Machine-learning estimates, not calculations

Formula  System  Method  Result
low quartz (SiO2)  F_O-N_i complex  ML-HSE06  binding energy (positive if they attract) (Fermi level at mid-gap) 3.67 eV
wurtzite AlN  Be_i defect directly beside Fe substituting for Al  surrogate HSE06  binding energy at E_F = the conduction band's bottom 0.79 eV
tetragonal rutile SnO2  lithium interstitial beside a carbon interstitial  ML-predicted HSE06  fixed-charge binding energy for C_i(0) + Li_i(+1) → C_i–Li_i(+1) 0.6 eV
m-HfO2  single Fe atom replacing Hf next to the Si_Hf substitutional defect  ML-HSE06  association energy for Fe_Hf(+1) + Si_Hf(+1) + h⁺ → Fe_Hf–Si_Hf(+3) 0.13 eV
β-Ga2O3  As_Ga-Li_Ga complex  estimated HSE06  complex binding energy, As_Ga(+2) + Li_Ga(0) → As_Ga–Li_Ga(+2) 0.69 eV
bixbyite Sc2O3  complex of N substituting for O and Ta in place of one Sc atom  estimated HSE06  binding energy of the +1 complex 1.31 eV
crystalline InGaZnO4, with Ga and Zn ordered in rows  single Fe atom replacing Zn adjacent to Zn substituting for O  estimated HSE06  binding energy (positive if they attract) (Fe_Zn(0) + Zn_O(-1) → Fe_Zn–Zn_O(-1)) 1.47 eV
hexagonal BN  C_N-Fe_i pair  surrogate HSE06  association energy for C_N(-1) + Fe_i(0) → C_N–Fe_i(-1) 0.71 eV